{"compound": "Lu2MnSe4", "space_group": "Fd-3m", "method": "ML-r²SCAN+rVV10", "energy of formation [eV/atom]": -1.77}
{"compound": "tetragonal SrMgAg4Ge2O8", "space_group": "I-4", "method": "ML-r²SCAN and HSE06", "electronic permittivity": 3.78}
{"compound": "YDyB17", "space_group": "R3m", "method": "ML-DFT-r2SCAN", "bulk modulus [GPa]": 209}
{"compound": "cubic LaTbMgAl", "space_group": "F-43m", "system": "(110) surface", "method": "ML-DFT-r2SCAN", "work function [eV]": 3.36}